Surrogate-model predictions

According to ML-predicted HSE06, the nearest-neighbour configuration of a single Ag atom replacing Hf and substitutional Ba on the Hf site in ferroelectric orthorhombic HfO2 (remark: shallow levels aren't counted) has a transition level above valence band (-3/-4) of 2.35 eV.
At the estimated HSE06 level, the In_Zr substitutional defect next to a single Ge atom replacing Zr in monoclinic ZrO2 shows a binding energy (positive if they attract) (Fermi level at the host's own trapped hole's level) of 0.27 eV.
At the ML-HSE06 level, Sn on the C sublattice immediately neighbouring one As atom in place of a host Si atom in 4H-SiC shows a binding energy in the neutral charge state of 0.19 eV.
According to surrogate HSE06, the Te_O–V_O complex, q = 0 in Ga2O3 (β-phase) has a migration barrier of 3.73 eV.
At the estimated HSE06 level, S at a site normally held by N adjacent to the Ba-on-Al substitution in wurtzite AlN shows a binding energy evaluated at the valence band's top of -0.14 eV.
According to ML-HSE06, the Ba_Ga-Li_Ga pair in α-GaN (remark: shallow levels aren't counted) has a position of the 0/-1 level above the VBM of 1.3 eV.